Ti3Ir (space group I4/mmm)
functional: ML-DFT-r2SCAN
imaginary dielectric function ε2 (interband only) at 5 eV: 11.4